Estimates from a network trained on simulations for known or invented materials (not first-principles results).

We ran ML-r2SCAN on MgPt2Mn2 [Pmma] and found that its interband ε2 at 1 eV is 36.0.